Approximate values from a learned model for materials that may not exist (not first-principles results)

When KDyHgTe3 in Cmcm (temperature: 300) is calculated with ML-r2SCAN+rVV10, the mean κ<sub>lat</sub> at 300 K with no phonon–isotope scattering (r2SCAN phonon BTE) is 0.70 W m-1 K-1.
We ran ML-r2SCAN+rVV10 on orthorhombic Sr<sub>5</sub>ZrTi<sub>4</sub>O<sub>15</sub> (strontium zirconium titanium oxide) in Cmmm and found that its mean κ<sub>lat</sub> at 300 K with no phonon–isotope scattering (r2SCAN phonon BTE) is 3.8 W m-1 K-1.
We ran ML-r2SCAN+rVV10 on Rb2Ba3Cu2Sb2S10 in C2/m (at 300 K) and found that its lattice thermal conductivity κ<sub>pure</sub> of isotopically pure material is 0.58 W m-1 K-1.
When tetragonal Ca<sub>9</sub>Al<sub>7</sub>TeAsN<sub>12</sub> in P4 (at 300 K) is calculated with ML-r2SCAN, the lattice thermal conductivity κ<sub>pure</sub> of isotopically pure material is 3.3 W m-1 K-1.
When orthorhombic RbSbP<sub>2</sub> in Pmmn is calculated with ML-r2SCAN, the mean κ<sub>lat</sub> at 300 K with no phonon–isotope scattering (r2SCAN phonon BTE) is 1.51 W m-1 K-1.
We ran ML-r2SCAN+rVV10 on rhombohedral LaHF<sub>2</sub> in R3m (temperature: 300) and found that its mean κ<sub>lat</sub> at 300 K with no phonon–isotope scattering (r2SCAN phonon BTE) is 7.2 W m-1 K-1.
When TmAcO3 in Pnma (at 300 K) is calculated with ML-r2SCAN, the lattice thermal conductivity κ<sub>pure</sub> of isotopically pure material is 2.62 W m-1 K-1.
When orthorhombic MgIn<sub>3</sub>SiAs<sub>4</sub>P in C222 is calculated with ML-r2SCAN+rVV10, the mean κ<sub>lat</sub> at 300 K with no phonon–isotope scattering (r2SCAN phonon BTE) is 12.7 W m-1 K-1.
We ran ML-r2SCAN on orthorhombic BiGaTe (bismuth gallium telluride) in Pnma and found that its mean κ<sub>lat</sub> at 300 K with no phonon–isotope scattering (r2SCAN phonon BTE) is 3.3 W m-1 K-1.
We ran ML-r2SCAN+U on rhombohedral MnV<sub>3</sub>FeWO<sub>8</sub> in R-3 (at 300 K) and found that its lattice thermal conductivity κ<sub>pure</sub> of isotopically pure material is 6.7 W m-1 K-1.
We ran ML-r2SCAN on triclinic Sc<sub>2</sub>SiO<sub>5</sub> in P-1 (temperature: 300) and found that its mean κ<sub>lat</sub> at 300 K with no phonon–isotope scattering (r2SCAN phonon BTE) is 6.5 W m-1 K-1.
We ran ML-r2SCAN on tetragonal KNa<sub>3</sub>Li<sub>12</sub>Si<sub>4</sub>O<sub>16</sub> in I4/m and found that its mean κ<sub>lat</sub> at 300 K with no phonon–isotope scattering (r2SCAN phonon BTE) is 2.06 W m-1 K-1.
When NiFeYO6 in P42nm (at 300 K) is calculated with ML-r2SCAN+U, the lattice thermal conductivity κ<sub>pure</sub> of isotopically pure material is 4.7 W m-1 K-1.
We ran ML-r2SCAN on CdGa4Sb4S in I-4 (at 300 K) and found that its lattice thermal conductivity κ<sub>pure</sub> of isotopically pure material is 7.5 W m-1 K-1.
When SiMg2Bi2 in P-3m1 (at 300 K) is calculated with ML-r2SCAN+rVV10, the lattice thermal conductivity κ<sub>pure</sub> of isotopically pure material is 2.10 W m-1 K-1.
When monoclinic ZrW<sub>2</sub>O<sub>8</sub> (zirconium tungsten oxide) in C2/c (at 300 K) is calculated with ML-r2SCAN, the lattice thermal conductivity κ<sub>pure</sub> of isotopically pure material is 3.6 W m-1 K-1.
When triclinic C<sub>20</sub>H<sub>15</sub>NO<sub>3</sub> in P1 (at 300 K) is calculated with ML-r2SCAN+rVV10, the lattice thermal conductivity κ<sub>pure</sub> of isotopically pure material is 1.50 W m-1 K-1.
When ZrAsO4 in C2/m (at 300 K) is calculated with ML-r2SCAN+U, the lattice thermal conductivity κ<sub>pure</sub> of isotopically pure material is 4.5 W m-1 K-1.
We ran ML-r2SCAN on triclinic Ba<sub>4</sub>Ti<sub>3</sub>Nb<sub>2</sub>Cr<sub>6</sub>O<sub>24</sub> in P-1 (at 300 K) and found that its lattice thermal conductivity κ<sub>pure</sub> of isotopically pure material is 5.3 W m-1 K-1.
We ran ML-r2SCAN on Sr2Ti3O8 in C2/m (at 300 K) and found that its lattice thermal conductivity κ<sub>pure</sub> of isotopically pure material is 2.60 W m-1 K-1.
We ran ML-r2SCAN+rVV10 on tetragonal HgZn<sub>7</sub>Se<sub>4</sub>S<sub>4</sub> in P-42m and found that its mean κ<sub>lat</sub> at 300 K with no phonon–isotope scattering (r2SCAN phonon BTE) is 4.7 W m-1 K-1.
When monoclinic Ag<sub>2</sub>CdGeTe<sub>3</sub>Se in Cm (at 300 K) is calculated with ML-r2SCAN+rVV10, the lattice thermal conductivity κ<sub>pure</sub> of isotopically pure material is 0.61 W m-1 K-1.
When Ra4Hf3Ti2O14 in Cmc21 (at 300 K) is calculated with ML-r2SCAN, the lattice thermal conductivity κ<sub>pure</sub> of isotopically pure material is 2.63 W m-1 K-1.
We ran ML-r2SCAN+rVV10 on LaCuTe2 in P2/m (at 300 K) and found that its lattice thermal conductivity κ<sub>pure</sub> of isotopically pure material is 2.09 W m-1 K-1.